Estimates, from a fitted model

Columns: ML-estimated band gap [eV]; ML-estimated melting point [kelvin]; ML-estimated bulk modulus [gigapascals]
NdGaH6 = 2.76 747 45.2
HfCl6O4 = 3.29 412 11.8
SiInAgSe4 = 2.17 1080 36.5
K3Ba2CuSe12 = 1.62 915 22.8
CrLa2I2O11 = 2.98 1236 60
Ba2YAg4.5Cu0.5S6 = 1.90 1365 55
Sr2Cd(AlO2)6 = 5.24 1951 103
K4Sb2O7 = 3.46 1258 50
PdOCl = 1.27 735 41.4
Ca0.9Ba0.1Cu2O2 = 3.28 1540 87
Fe2Mo(PbO2)6 = 2.28 1162 56
FeGa2.86Al0.14 = 0.40 1030 99
SrBiSO [P4/nmm] = 1.25 1299 51
AlAs0.1Sb0.9 = 1.61 1280 58
CsPbSrO3F = 2.49 1339 60
SSe2Yb2 = 1.71 1681 71